Estimated by a model fitted to DFT

When the interstitial C atom in the -1 charge state in ZnSe (zinc-blende) is calculated with ML-r2SCAN, the rate-limiting migration barrier is 0.87 eV.

We ran surrogate r2SCAN on Si hopping via vacancies in SnO (P4/nmm) (tetragonal, on O's site, paired with a vacancy of O, charge 0) and found that its long-range migration barrier is 1.78 eV.

When As atom at an interstitial site carrying total charge +3 in ZrO2 (monoclinic) is calculated with ML-predicted r2SCAN, the migration barrier is 3.06 eV.

We ran estimated HSE06 on vacancy-mediated In_Hf (V_Hf partner) in the -5 charge state in HfO2 (monoclinic) and found that its kinetic barrier to long-range diffusion is 2.37 eV.

When the interstitial Ga atom [+3] in LaAlO3 (rhombohedral) is calculated with ML-predicted r2SCAN, the hopping barrier for long-range diffusion is 0.84 eV.

We ran ML-HSE06 on the +2 state of interstitial Pd in zinc-blende ZnS and found that its migration barrier is 0.75 eV.

When Co migration by the interstitial mechanism in Sc2O3 (Ia-3) (bixbyite, charge 0) is calculated with ML-r2SCAN, the long-range migration barrier is 0.96 eV.

We ran ML-predicted r2SCAN on Re migration by the vacancy mechanism in SiC (P63mc) (4H, on Si's site, paired with a vacancy of Si, charge 0) and found that its activation energy for migration is 4.72 eV.